Surrogate-model predictions

formula & theory & remark & work of separation [J/m²] \\
\hline
interface between Nb(110) and MoB(112) (α-MoB type) & ML-estimated r2SCAN+rVV10 & this method has passed no lab check, and failed one on pairs that react & 4.77 \\
R-3m KErTe2(10-14) on P63/mmc BN(0001) & ML-estimated r2SCAN+rVV10 & - & 0.28 \\
Pmmn Ag3Sn(001) on I41/amd LuVO4(100) & ML-estimated r2SCAN+rVV10 & this method failed a lab check: work of separation & 0.56 \\
Pnma Nb$_{2}$C(201)/P6$_{3}$/mmc Ti$_{2}$AlN(0001) stack & ML-estimated r2SCAN+rVV10 & - & 4.57 \\
Pnma Ca$_{2}$Ge(100)/Pna2$_{1}$ BeSiN$_{2}$(010) stack & ML-estimated r2SCAN+rVV10 & - & 1.71 \\
Cmcm ScGe(111)/R$\bar{3}$ ZnSnF$_{6}$(01$\bar{1}$2) stack & ML-estimated r2SCAN+rVV10 & this method failed a lab check: work of separation & 1.14 \\
interface between AgMg(110) and Bi$_{2}$O$_{3}$($\bar{1}$01) (bismite type) & ML-estimated r2SCAN+rVV10 & this method failed a lab check: a work of adhesion's change between two substrates & 1.04 \\
Pnma PdGe(101)/Pnma BaH$_{2}$(001) stack & ML-estimated r2SCAN+rVV10 & this method failed a lab check: work of separation & 1.08 \\